compound	space group	theory	C33 [GPa]
Sr3Be2P4	C2/m	ML-r2SCAN+rVV10	114
Ga2 Ge6 In9 Pt3 Sr15	Amm2, #38	ML-DFT-r2SCAN	74
yttrium iridium boride (Y3IrB7)	Cmcm, #63	ML-DFT-r2SCAN	389
strontium iridium titanium silicide (SrIrTi4Si2)	Cm, #8	ML-DFT-r2SCAN	146